formula  theory  remark  ideal work of separation (W_sep) [J/m2]
hexagonal BeO(10-10)/cubic Si(100) stack, coincidence cell 2  ML-r2SCAN+rVV10  this method failed a lab check  0.79
I4/mmm TiAl3(112) on P21/c La2Si2O7(011), fit 3  ML-r2SCAN+rVV10  this method failed a lab check  0.84
3C-Ag(100)/cubic YH2(111) stack  ML-r2SCAN+rVV10  this method failed a lab check  1.57
cubic Fe(110)/orthorhombic Ag3Sn(100) stack  ML-r2SCAN+rVV10  this method failed a lab check  2.95